Predictions of a model fitted to DFT for materials that may not exist (not first-principles results):

1. HoAlS3 (Pnma): ML-r²SCAN maximum phonon gap width Δω_max 4 1/cm
2. triclinic C₅H₉N₂NaO₆ (P-1): ML-r²SCAN+rVV10 maximum phonon gap width Δω_max 1335 1/cm
3. tetragonal W₂Si₅ (P4/mbm): ML-r²SCAN maximum phonon gap width Δω_max 11 1/cm
4. monoclinic Mn₃Mg₂Fe(CO₃)₆ (P2₁): ML-r²SCAN+U maximum phonon gap width Δω_max 293 1/cm
5. Mg3Zn6Cu3Te4S8 (Cmc21): ML-r²SCAN+rVV10 maximum phonon gap width Δω_max 23 1/cm
6. monoclinic K₃RbMn₂Al₆Sb₄O₂₄ (P2₁/c): ML-r²SCAN maximum phonon gap width Δω_max 32 1/cm
7. SrMg2Si2B2Rh4 (P1): ML-r²SCAN maximum phonon gap width Δω_max 84 1/cm
8. BaDyGe3Au3 (Pm-3m): ML-r²SCAN maximum phonon gap width Δω_max 16 1/cm
9. orthorhombic InRu₃ (Pmmn): ML-r²SCAN maximum phonon gap width Δω_max 0 1/cm
10. triclinic CaLa₂UFeBiO₉ (P-1): ML-r²SCAN+U maximum phonon gap width Δω_max 18 1/cm
11. hexagonal HfO (hafnium monoxide) (P-62m): ML-r²SCAN maximum phonon gap width Δω_max 107 1/cm
12. tetragonal RbZn₄As₃ (P4/mmm): ML-r²SCAN maximum phonon gap width Δω_max 2 1/cm
13. monoclinic Al₂GeTe₄ (C2/m): ML-r²SCAN+rVV10 maximum phonon gap width Δω_max 40 1/cm
14. BaS2 (C2/c): ML-r²SCAN+rVV10 maximum phonon gap width Δω_max 236 1/cm
15. tetragonal CuCoGaSe₄ (P4₁22): ML-r²SCAN maximum phonon gap width Δω_max 2 1/cm
16. Ba4AlTaO8 (P3): ML-r²SCAN maximum phonon gap width Δω_max 89 1/cm